{"compound": "monoclinic ordered NiGe₀.₄Si₀.₆ (010) surface", "space_group": "P2₁/c", "method": "ML-RPBE", "RPBE ΔE_ads(*O) [eV]": -0.20}
{"compound": "YPb₂/SiGe(100) interface", "method": "ML-r2SCAN", "γ_int [J/m^2]": 0.24}
{"compound": "cubic ZrMnAu₂ (110) surface", "space_group": "Fm3̄m", "method": "ML-r2SCAN", "γ_surf [J/m^2]": 1.31}
{"compound": "In₀.₇₅Ga₀.₂₅As₀.₅Sb₀.₅–InₓGa₁₋ₓSb (x = 0.25) heterointerface, (001) orientation, at the in-plane lattice constant of InP", "method": "ML-HSE06 + spin-orbit coupling", "remark": "this method failed a lab check", "valence-band edge of In₀.₇₅Ga₀.₂₅As₀.₅Sb₀.₅ above that of In₀.₂₅Ga₀.₇₅Sb [eV]": -0.31}
{"compound": "RbTlY2S4", "space_group": "P-6m2", "system": "interstitial Tl", "method": "ML-r2SCAN+rVV10 with HSE06 band edges", "remark": "further charges may be stable", "acceptor level (0/1-) above Ev [eV]": 2.11}
{"compound": "Mg(0001) (P6₃/mmc) on top of Ba₂ZrO₄(001) (I4/mmm)", "method": "ML-r2SCAN+rVV10", "remark": "this method failed a lab check", "work of separation W_sep [J/m^2]": 0.64}
{"compound": "triclinic TiSb₃O₆", "space_group": "P1", "method": "ML-r2SCAN", "electronic dielectric constant": 5.60}
{"compound": "WB(001) (I4₁/amd) on top of GaAs(100) (F4̄3m)", "method": "ML-r2SCAN+rVV10", "remark": "this method failed a lab check", "work of separation W_sep [J/m^2]": 2.25}
{"compound": "AlN–In₀.₂₅Al₀.₁₂₅Ga₀.₆₂₅N heterointerface, (101̄0) orientation, at the in-plane lattice constant of GaN", "method": "ML-HSE06 + spin-orbit coupling", "remark": "this method failed a lab check", "valence-band edge of AlN above that of In₀.₂₅Al₀.₁₂₅Ga₀.₆₂₅N [eV]": -0.73}
{"compound": "Nd5W2O12", "space_group": "C2/m", "method": "ML-r2SCAN", "modulus of elasticity in shear [GPa]": 66}
{"compound": "rhombohedral YHfAs₂ (101̄4) surface", "space_group": "R3̄m", "method": "an ML model of the study of adsorption in HSE06+D4 (starting from r2SCAN's structures)", "HSE06+D4 adsorption energy of sulfur [eV]": -1.17}
{"compound": "monoclinic Mn₄Nb₃GaRu₄", "space_group": "Cm", "method": "ML-r2SCAN", "ΔHf [eV atom⁻¹]": -0.26}
{"compound": "monoclinic Lu₇GaO₁₂ (211̄) surface", "space_group": "C2/c", "system": "from the bulk band edges", "method": "ML-r2SCAN", "ionisation energy [eV]": 6.20}
{"compound": "amorphous zinc-tellurium-sulfur (4 at.% Zn, 66 at.% Te and 30 at.% S)", "method": "ML-r2SCAN+rVV10", "remark": "a learned potential made the glass", "Young's modulus of elasticity [GPa]": 18.9}
{"compound": "trigonal SrSiTeO₆", "space_group": "P3̄1c", "system": "neutral Te-site vacancy (VTe), Te-rich", "method": "ML-r2SCAN", "formation energy E_f [eV]": 10.78}
{"compound": "orthorhombic bismuth antimonate", "space_group": "Cmmm", "system": "at 300 K", "method": "ML-r2SCAN", "lattice contribution to thermal conductivity in the isotopically pure limit [W/mK]": 8.5}
{"compound": "monoclinic InRuAl", "space_group": "C2", "system": "neutral Al-site vacancy (VAl), Al-rich", "method": "ML-r2SCAN", "formation energy E_f [eV]": 2.53}
{"compound": "Cd0.25Mg0.75S0.375Se0.3125Te0.3125/Hg0.125Cd0.3125Mg0.5625Se on InAs(001)", "method": "ML-HSE06 + spin-orbit coupling", "remark": "this method failed a lab check", "conduction-band edge of Hg₀.₁₂₅Cd₀.₃₁₂₅Mg₀.₅₆₂₅Se above that of Cd₀.₂₅Mg₀.₇₅S₀.₃₇₅Se₀.₃₁₂₅Te₀.₃₁₂₅ [eV]": -0.54}
{"compound": "trigonal La₃Y₂PtAu₁₂", "space_group": "P3m1", "method": "ML-r2SCAN", "B0 [GPa]": 104}
{"compound": "V₂O₅(001) (P2₁/m) on top of MoTe₂(0001) (P6₃/mmc), coincidence cell 2", "method": "ML-r2SCAN+rVV10", "remark": "this method failed a lab check", "work of separation W_sep [J/m^2]": 0.36}
{"compound": "tetragonal S₃Pd₄Sn", "space_group": "I4/mmm", "method": "ML-r2SCAN", "ωp [eV]": 3.06}
{"compound": "Sc3AgGa12", "space_group": "P4/mmm", "system": "(110) surface", "method": "ML-r2SCAN+rVV10", "vacuum work function [eV]": 4.24}
{"compound": "orthorhombic NaSeFeSb (210) surface", "space_group": "P2₁2₁2₁", "method": "ML-r2SCAN", "ionisation energy [eV]": 4.31}
{"compound": "tetragonal SrAu₂ZnIn (116) surface", "space_group": "I4̄m2", "method": "ML-r2SCAN", "H adsorption energy (r2SCAN) [eV]": -0.09}
{"compound": "Si0.09375Ge0.90625/In0.3125Al0.6875P on Si0.0625Ge0.9375(001)", "method": "ML-HSE06 + spin-orbit coupling", "remark": "this method failed a lab check", "conduction-band edge of In₀.₃₁₂₅Al₀.₆₈₇₅P above that of Si₀.₀₉₃₇₅Ge₀.₉₀₆₂₅ [eV]": -0.11}
{"compound": "SrZr₀.₂₅Ge₀.₇₅O₃/BiAl₀.₂₅Sc₀.₇₅O₃ heterojunction, pseudomorphic on SrTiO₃(001)", "method": "an ML model of a dielectric-dependent hybrid + spin-orbit coupling", "remark": "this method failed a lab check", "conduction-band edge of BiAl₀.₂₅Sc₀.₇₅O₃ above that of SrZr₀.₂₅Ge₀.₇₅O₃ [eV]": -0.25}
{"compound": "amorphous SiO₂–SrAu interface", "method": "ML-r2SCAN", "remark": "a learned potential made the glass", "rigid work of separation [J/m^2]": 1.87}
{"compound": "Mn3Nb4V2Cu6O24", "space_group": "P-1", "system": "(01-1) surface, from the bulk band edges", "method": "ML-r2SCAN+U", "ionisation energy [eV]": 5.91}
{"compound": "amorphous Mg71In18Ba11 oxide", "method": "ML-r2SCAN+rVV10", "remark": "a learned potential made the glass", "density ρ [g/cm^3]": 4.24}
{"compound": "hexagonal TlSc₃N₂ (101̄2) surface", "space_group": "P6₃/mmc", "method": "ML-r2SCAN+rVV10", "vacuum work function [eV]": 3.22}
{"compound": "monoclinic Cs₂PaF₇", "space_group": "C2/c", "method": "ML-r2SCAN", "electronic dielectric constant": 2.49}
{"compound": "Ta₂Si(112) (I4/mcm) on top of Ba₂ZrO₄(001) (I4/mmm)", "method": "ML-r2SCAN+rVV10", "remark": "this method failed a lab check", "work of separation W_sep [J/m^2]": 1.58}